Surrogate-model predictions

| formula | theory | remark | result |
|---|---|---|---|
| film of Zr<sub>3</sub>GeO<sub>8</sub>(001) on SiO<sub>2</sub>(110) [I-42d] | ML-estimated r2SCAN+rVV10 | - | interface separation energy 2.8 J m-2 |
| film of HoRh(100) on MgGeN<sub>2</sub>(010) | ML-estimated r2SCAN+rVV10 | this method failed a lab check: work of separation | interface separation energy 2.7 J m-2 |
| film of TaS<sub>3</sub>(10-2) on BaTe<sub>2</sub>(112) | ML-estimated r2SCAN+rVV10 | this method failed a lab check: work of separation | interface separation energy 0.35 J m-2 |
| Ti-terminated aluminium diboride-type TiB<sub>2</sub>(0001)/Pt(111) interface | ML-estimated r2SCAN+rVV10 | this method has passed no lab check, and failed one on pairs that react | work of interfacial separation per unit area 6.38 J m-2 |
| film of Ni(111) on Ga(100) | ML-estimated r2SCAN+rVV10 | - | interface separation energy 3.43 J m-2 |
| film of ZrIr<sub>3</sub>(100) on Zr<sub>3</sub>Te(100) | ML-estimated r2SCAN+rVV10 | - | interface separation energy 4.8 J m-2 |
| film of Pt<sub>2</sub>Ge<sub>3</sub>(100) on SiC(110) [F-43m] | ML-estimated r2SCAN+rVV10 | this method failed a lab check: work of separation | interface separation energy 2.62 J m-2 |
| film of TaSe<sub>3</sub>(001) on MgPd(100) | ML-estimated r2SCAN+rVV10 | - | interface separation energy 1.56 J m-2 |
| I41md TaAs(103) on I4/mcm Fe2B(101) | ML-estimated r2SCAN+rVV10 | - | interface separation energy 2.54 J m-2 |
| Sb(0001) on MoC(10−10) (tungsten carbide structure) | ML-estimated r2SCAN+rVV10 | this method has passed no lab check, and failed one on pairs that react | work of interfacial separation per unit area 0.99 J m-2 |
| film of PtSi(101) on HfTe<sub>2</sub>(0001) | ML-estimated r2SCAN+rVV10 | - | interface separation energy 0.66 J m-2 |
| film of Ta(110) on TaB(111) | ML-estimated r2SCAN+rVV10 | - | interface separation energy 5.23 J m-2 |
| Fm-3m InTe(111) on I4/mmm Bi2O2Se(101) | ML-estimated r2SCAN+rVV10 | this method failed a lab check: work of separation | interface separation energy 0.56 J m-2 |
| film of VP(10-10) on LuIr<sub>2</sub>(110) | ML-estimated r2SCAN+rVV10 | - | interface separation energy 3.4 J m-2 |
| film of La<sub>2</sub>O<sub>2</sub>Te(102) on CaZn<sub>2</sub>P<sub>2</sub>(10-11) | ML-estimated r2SCAN+rVV10 | - | interface separation energy 0.68 J m-2 |
| film of W<sub>2</sub>B(001) on ZnGeAs<sub>2</sub>(100) | ML-estimated r2SCAN+rVV10 | this method failed a lab check: work of separation | interface separation energy 3.21 J m-2 |